Crystal  Symmetry  System  Functional  Remark  Result
germanium telluride  Pnma, no. 62  substitutional Ga impurity at the Ge site  an ML model of the study of a defect (r²SCAN+rVV10, against HSE06's band edges)  further charges may be stable  energy of formation of the defect with the Fermi energy at the gap centre, in the growth limit that favours it 0.6 eV
scandium tantalate  P2/c, no. 13  substitutional Ti impurity at the Sc site, in the growth that favours it most  ML-r²SCAN with HSE06 band edges  further charges may be stable  defect formation energy E^f for a mid-gap Fermi level -0.9 eV
Mg3Ni9Mo8O36  P2/m  O vacancy, in the growth that favours it most  ML-r²SCAN with HSE06 band edges  further charges may be stable  defect formation energy E^f for a mid-gap Fermi level 1.5 eV
Li₂CrTi₂S₆  P1, no. 1  interstitial H atom  an ML model of the study of a defect (r²SCAN, against HSE06's band edges)  further charges may be stable  energy of formation of the defect with the Fermi energy at the gap centre, in the growth limit that favours it 1.0 eV
SrBi2Se4  R-3m  B on Bi's site, in the growth that favours it most  ML-r²SCAN+rVV10 with HSE06 band edges  further charges may be stable  defect formation energy E^f for a mid-gap Fermi level 1.7 eV
InGa7Sb8  F-43m  interstitial Li  an ML model of the study of a defect (r²SCAN+rVV10, against HSE06's band edges)  further charges may be stable  energy of formation of the defect with the Fermi energy at the gap centre, in the growth limit that favours it 0.4 eV
NaPrTe₂  Fd3̄m, no. 227  substitutional Ta impurity at the Pr site, in the growth that favours it most  ML-r²SCAN+rVV10 with HSE06 band edges  further charges may be stable  defect formation energy E^f for a mid-gap Fermi level 0.9 eV
gallium arsenide  F4̄3m, no. 216  substitutional Si impurity at the As site, in the growth that favours it most  ML-r²SCAN with HSE06 band edges  further charges may be stable  defect formation energy E^f for a mid-gap Fermi level 0.2 eV
Ca₂ThO₄  Pbam, no. 55  Ca self-interstitial, in the growth that favours it most  ML-r²SCAN with HSE06 band edges  further charges may be stable  defect formation energy E^f for a mid-gap Fermi level 0.1 eV
Zr₃SiO₈  P4̄3m, no. 215  vacancy on the O sublattice  an ML model of the study of a defect (r²SCAN, against HSE06's band edges)  further charges may be stable  energy of formation of the defect with the Fermi energy at the gap centre, in the growth limit that favours it -0.7 eV
MgP2  Pna21  B on P's site  an ML model of the study of a defect (r²SCAN, against HSE06's band edges)  further charges may be stable  energy of formation of the defect with the Fermi energy at the gap centre, in the growth limit that favours it 2.9 eV
Ge₄SiSe₆  Cc, no. 9  substitutional Ga impurity at the Si site  an ML model of the study of a defect (r²SCAN+rVV10, against HSE06's band edges)  further charges may be stable  energy of formation of the defect with the Fermi energy at the gap centre, in the growth limit that favours it -0.3 eV
SrCr₂(SeO₃)₄  P1̄, no. 2  antisite Sr on the Cr sublattice, in the growth that favours it most  ML-r²SCAN with HSE06 band edges  further charges may be stable  defect formation energy E^f for a mid-gap Fermi level 2.3 eV
BeHgGe₂As₄  I4̄, no. 82  Be self-interstitial  an ML model of the study of a defect (r²SCAN, against HSE06's band edges)  further charges may be stable  energy of formation of the defect with the Fermi energy at the gap centre, in the growth limit that favours it 2.3 eV
Ag₂CdTiSe₃O  Cm, no. 8  vacancy on the Se sublattice, in the growth that favours it most  ML-r²SCAN+rVV10 with HSE06 band edges  further charges may be stable  defect formation energy E^f for a mid-gap Fermi level 2.0 eV
Bi₁₄O₂₀(SO₄)  Cm, no. 8  substitutional K impurity at the Bi site  an ML model of the study of a defect (r²SCAN, against HSE06's band edges)  further charges may be stable  energy of formation of the defect with the Fermi energy at the gap centre, in the growth limit that favours it 0.6 eV
ZnTeO₄  P2/c, no. 13  substitutional Mn impurity at the Zn site  an ML model of the study of a defect (r²SCAN, against HSE06's band edges)  further charges may be stable  energy of formation of the defect with the Fermi energy at the gap centre, in the growth limit that favours it -0.7 eV
LiTa3O8  C2/c  Cl on O's site, in the growth that favours it most  ML-r²SCAN with HSE06 band edges  further charges may be stable  defect formation energy E^f for a mid-gap Fermi level -0.1 eV
Hg₄ZnSe₅  I4̄, no. 82  vacancy on the Zn sublattice, in the growth that favours it most  ML-r²SCAN+rVV10 with HSE06 band edges  further charges may be stable  defect formation energy E^f for a mid-gap Fermi level 1.2 eV
MgHg₂Cd₂Se₅  I4̄m2, no. 119  interstitial H atom  an ML model of the study of a defect (r²SCAN+rVV10, against HSE06's band edges)  further charges may be stable  energy of formation of the defect with the Fermi energy at the gap centre, in the growth limit that favours it 1.0 eV
Cs₅TcTe₆  C2/m, no. 12  substitutional Tb impurity at the Cs site, in the growth that favours it most  ML-r²SCAN with HSE06 band edges  further charges may be stable  defect formation energy E^f for a mid-gap Fermi level 1.3 eV
y-yttrium disilicate  -  substitutional Co impurity at the Y site, in the growth that favours it most  ML-r²SCAN with HSE06 band edges  further charges may be stable  defect formation energy E^f for a mid-gap Fermi level 1.1 eV
Li7TaO6  R3  Cl on O's site, in the growth that favours it most  ML-r²SCAN with HSE06 band edges  further charges may be stable  defect formation energy E^f for a mid-gap Fermi level 0.9 eV
Ag2GeTe2S  Cmc21  interstitial Na  an ML model of the study of a defect (r²SCAN+rVV10, against HSE06's band edges)  further charges may be stable  energy of formation of the defect with the Fermi energy at the gap centre, in the growth limit that favours it 0.9 eV
Zn₃BeTe₄  I4̄2m, no. 121  substitutional Al impurity at the Be site, in the growth that favours it most  ML-r²SCAN+rVV10 with HSE06 band edges  further charges may be stable  defect formation energy E^f for a mid-gap Fermi level 0.5 eV
ScIn(BO₃)₂  R3̄, no. 148  antisite In on the B sublattice, in the growth that favours it most  ML-r²SCAN with HSE06 band edges  further charges may be stable  defect formation energy E^f for a mid-gap Fermi level 2.2 eV
InGa₂Te₃  C2/m, no. 12  substitutional P impurity at the Te site, in the growth that favours it most  ML-r²SCAN+rVV10 with HSE06 band edges  further charges may be stable  defect formation energy E^f for a mid-gap Fermi level 0.5 eV
Sr₂NbN₃  C2/c, no. 15  interstitial H atom, in the growth that favours it most  ML-r²SCAN with HSE06 band edges  further charges may be stable  defect formation energy E^f for a mid-gap Fermi level 0.6 eV
KAg₂SbSe₄  I4̄2m, no. 121  interstitial H atom  an ML model of the study of a defect (r²SCAN+rVV10, against HSE06's band edges)  further charges may be stable  energy of formation of the defect with the Fermi energy at the gap centre, in the growth limit that favours it 1.2 eV
InGaO3  R-3  Ca on In's site, in the growth that favours it most  ML-r²SCAN with HSE06 band edges  further charges may be stable  defect formation energy E^f for a mid-gap Fermi level 1.7 eV
Sr3Ga3N5  P-1  interstitial H  an ML model of the study of a defect (r²SCAN, against HSE06's band edges, with one trapped carrier's self-interaction removed)  further charges may be stable  energy of formation of the defect with the Fermi energy at the gap centre, in the growth limit that favours it 0.4 eV
Li₈TaNb₇O₂₄  R3, no. 146  substitutional Mn impurity at the Nb site  an ML model of the study of a defect (r²SCAN, against HSE06's band edges, with one trapped carrier's self-interaction removed)  further charges may be stable  energy of formation of the defect with the Fermi energy at the gap centre, in the growth limit that favours it 0.2 eV